Machine-learning estimates, not calculations

We ran ML-estimated HSE06 on the S–Ca complex (S_O–Ca_In) in bixbyite diindium trioxide in Ia-3 (remark: shallow levels aren't counted) and found that its trap level Et − Ev (+1/-1) is 2.1 eV.

We ran estimated HSE06 on W on Sn's site next to interstitial vanadium (V, which isn't a vacancy) in α-SnO in P4/nmm (remark: shallow levels aren't counted) and found that its trap level Et − Ev (+2/+1) is 0.37 eV.